Output of a DFT surrogate for known or invented materials.

Ta3CoNi8SnSb2 (#160) by ML-r2SCAN meta-GGA => ε2 at 1 eV excluding the intraband (Drude) term 31.5
La2YCo4Ni2Ag6 (#191) by ML-r2SCAN meta-GGA => ε2 at 1 eV excluding the intraband (Drude) term 39.2
WNi12Si3 (P4/mmm) by ML-r2SCAN meta-GGA => ε2 at 1 eV excluding the intraband (Drude) term 50.8
Ni2Pt9Pd (P4/mmm) by ML-r2SCAN meta-GGA => ε2 at 1 eV excluding the intraband (Drude) term 54.3